ML estimates for known or invented materials:

ML-r2SCAN+rVV10 with HSE06 band edges predicts that RbO (001) on an InGaAs2 (001) [zincblende (100)] substrate has a valence band offset ΔE_v (positive if lower in InGaAs2) of -0.16 eV.
ML-r2SCAN+rVV10 with HSE06 band edges predicts that LiBr (110) on an YCuO2 (11-20) substrate has a valence band offset ΔE_v (positive if lower in YCuO2) of -1.07 eV.